| crystal | symmetry | functional | energy separation of the spin-split conduction bands [meV] |
|---|---|---|---|
| GaRhSe3 | P2_1/m | ML-r²SCAN + spin-orbit coupling | 0 |
| C18H24O2 | P-1 | ML-r²SCAN + spin-orbit coupling | 0 |
| LiMg2NS | P4/mmm | ML-r²SCAN + spin-orbit coupling | 0 |
| Rb2Ta2Ag4Se7S | P1 | ML-r²SCAN + spin-orbit coupling | 7 |
| Ba3Zn5Fe2O11 | F-43m | ML-r²SCAN + spin-orbit coupling | 0 |
| Be3CdSi2SnS10 | P1 | ML-r²SCAN + spin-orbit coupling | 0 |
| C14H19BrO4 | P2_1 | ML-r²SCAN + spin-orbit coupling | 0 |
| K8In8SnPb7Se24 | Pbam | ML-r²SCAN + spin-orbit coupling | 0 |
| MgC4O4 | I4/mcm | ML-r²SCAN + spin-orbit coupling | 0 |
| Cs2ZnSiSe4 | I-42m | ML-r²SCAN + spin-orbit coupling | 0 |
| Y15Ag3Sn2S28 | I-4 | ML-r²SCAN + spin-orbit coupling | 0 |
| SbAtBr2 | C2/m | ML-r²SCAN + spin-orbit coupling | 0 |
| C10H8CdCl2P2 | Pban | ML-r²SCAN + spin-orbit coupling | 0 |
| TaCrCl7 | Immm | ML-r²SCAN + spin-orbit coupling | 0 |
| C18H33Cl3O5 | P1 | ML-r²SCAN + spin-orbit coupling | 0 |
| Rb2GeWO6 | R3 | ML-r²SCAN + spin-orbit coupling | 3 |
| LiGaSi | F-43m | ML-r²SCAN + spin-orbit coupling | 0 |
| Lu2TeS2 | R-3m | ML-r²SCAN + spin-orbit coupling | 0 |
| C2H3CuN4S | P2_1/c | ML-r²SCAN + spin-orbit coupling | 0 |
| Sr(PF6)F | P-1 | ML-r²SCAN + spin-orbit coupling | 0 |
| K3Ca2SbO6 | C2/m | ML-r²SCAN + spin-orbit coupling | 0 |
| CsTl2BrF2 | P2_1/m | ML-r²SCAN + spin-orbit coupling | 0 |
| V4Cr2Ge2MoO15 | R3 | ML-r²SCAN + spin-orbit coupling | 0 |
| ZnGaON | Pmc21 | ML-r²SCAN + spin-orbit coupling | 0 |